Surrogate-model predictions for real and hypothetical materials (not first-principles results).

formula	space group	method	E_f [eV atom⁻¹]
Ho6SiNi2Ge3	P21	ML-r2SCAN	-0.84